Estimates, from a fitted model

# ML-estimated volume per atom [Å³]; ML-estimated bulk modulus B [GPa]; ML-estimated linear thermal expansion coefficient [ppm/K]
Mn$_{2}$O$_{7}$SSr = 12.66 68 10.8
F$_{12}$Mn$_{3}$Rb$_{4}$ = 15.70 48 20.0
Cr$_{3}$IrMgO$_{12}$ (#33) = 14.39 46 9.2
B$_{3}$NbNi$_{5}$O$_{12}$ = 9.54 160 9.4
AsIn$_{2}$LiSe$_{2}$ = 26.3 40 9.3
Li0.6K0.4CoO2 = 10.97 100 13.4
AlH$_{4}$IK$_{2}$O$_{4}$ = 15.52 25 23.9
Mg$_{2}$Na$_{2}$Nd$_{2}$O$_{15}$W$_{3}$ = 12.21 110 10.5
Ca$_{1.92}$Nd$_{0.04}$Ce$_{0.038}$La$_{0.002}$MgGe$_{2}$O$_{7}$ = 13.51 90 8.4
CsH$_{5}$O$_{6}$P$_{2}$Se$_{2}$ = 15.31 16 26.8
GdSiAuSe3 = 23.8 50 11.7
Na3Zr5O (P63/mcm) = 22.7 57 17.2
YCoGe2 = 17.51 110 12.9
Ba(AgSe)2 = 25.9 47 16.8
C$_{5}$NaP$_{3}$ = 17.79 18 24.2
ErO8Rb3V2 = 17.45 48 18.9